Machine-learning estimates, not calculations

crystal; method; remark; work of separation [J/m2]
Ag (100) [Fm-3m]/BAs (110) [F-43m] junction; ML-r2SCAN+rVV10; this method failed a lab check: work of separation; 1.38
NdGa2 (0001) [P6/mmm]/AgAlTe2 (101) [I-42d] junction; ML-r2SCAN+rVV10; this method failed a lab check: work of separation; 1.67
FeRh (111) [Pm-3m]/CoGe (100) [C2/m] junction; ML-r2SCAN+rVV10; -; 4.05
Cmc21 Si2N2O(110) on Fm-3m NaI(100); ML-r2SCAN+rVV10; -; 0.56
PdTe (10-10) [P63/mmc]/Cu2CdSiTe4 (001) [I-42m] junction; ML-r2SCAN+rVV10; this method failed a lab check: work of separation; 0.55
Cr (100) [Im-3m]/TiH2 (101) [I4/mmm] junction; ML-r2SCAN+rVV10; -; 2.57
YPO4 (110) [I41/amd]/TbPO4 (110) [I41/amd] junction; ML-r2SCAN+rVV10; -; 1.29
Re(0001) on Ta2Si(101) (CuAl2 structure); ML-r2SCAN+rVV10; this method has passed no lab check, and failed one on pairs that react; 4.94
Er (10-10) [P63/mmc]/ScGe2 (010) [Cmcm] junction; ML-r2SCAN+rVV10; -; 3.17
TiAl (101) [P4/mmm]/GeO2 (10-11) [P3121] junction; ML-r2SCAN+rVV10; this method failed a lab check: work of separation; 2.71
Imm2 SrSi6N8(110) on C2/m As2Te3(001); ML-r2SCAN+rVV10; -; 1.33
Pd (110) [Fm-3m]/CuInS2 (110) [I-42d] junction; ML-r2SCAN+rVV10; this method failed a lab check: work of separation; 2.27
Pm-3m LuMg(110) on Cmcm Y3Ge4(001); ML-r2SCAN+rVV10; -; 2.24
Cs (110) [Im-3m]/Cr2AlC (10-10) [P63/mmc] junction; ML-r2SCAN+rVV10; -; 0.77
Sr2ZnN2 (001) [I4/mmm]/MgGeN2 (010) [Pna21] junction; ML-r2SCAN+rVV10; -; 1.87
YP (100) [Fm-3m]/W (100) [Im-3m] junction; ML-r2SCAN+rVV10; -; 2.78
YGe3 (010) [Cmcm]/SrNbO3 (101) [Pnma] junction; ML-r2SCAN+rVV10; -; 2.94
P4132 Mo3Al2C(110) on Pnma Rb2ZnCl4(001); ML-r2SCAN+rVV10; this method failed a lab check: work of separation; 0.71
In (101) [I4/mmm]/SrZrO3 (010) [Pnma] junction; ML-r2SCAN+rVV10; this method failed a lab check: work of separation; 0.71
P4/mbm Hf3Si2(100) on I-43d Y2C3(110); ML-r2SCAN+rVV10; -; 3.51
GaP (110) [F-43m]/RuAs2 (010) [Pnnm] junction; ML-r2SCAN+rVV10; -; 1.74
Cu2ZnSnS4 (001) [I-4]/TlAgTe (100) [Pnma] junction; ML-r2SCAN+rVV10; -; 0.95
I-42d CdGeAs2(100) on Fdd2 Sr3As4(110); ML-r2SCAN+rVV10; -; 0.96
SrTl (100) [Pm-3m]/InN (10-10) [P63mc] junction; ML-r2SCAN+rVV10; this method failed a lab check: work of separation; 1.75
FeRh (110) [Pm-3m]/TaO2 (110) [P42/mnm] junction; ML-r2SCAN+rVV10; -; 1.82
Mo2C (101) [Pbcn]/YPO4 (100) [I41/amd] junction; ML-r2SCAN+rVV10; this method failed a lab check: work of separation; 1.32
Ca (001) on top of anti-rutile-structured Ti2N (101); ML-r2SCAN+rVV10; this method has passed no lab check, and failed one on pairs that react; 1.8
KBr (100) [Fm-3m]/CaMg2Bi2 (10-11) [P-3m1] junction; ML-r2SCAN+rVV10; -; 0.34
Zr (0001) on top of C49-structured HfSi2 (111); ML-r2SCAN+rVV10; this method has passed no lab check, and failed one on pairs that react; 3.77
AlB2 (0001) [P6/mmm]/CuGaS2 (101) [I-42d] junction; ML-r2SCAN+rVV10; this method failed a lab check: work of separation; 1.26
Sr2Nb2O7 (010) [Cmc21]/LaInO3 (100) [Pnma] junction; ML-r2SCAN+rVV10; -; 1.26
Ti5Al2C3 (0001) [R-3m]/TiSe2 (0001) [P-3m1] junction; ML-r2SCAN+rVV10; -; 2.88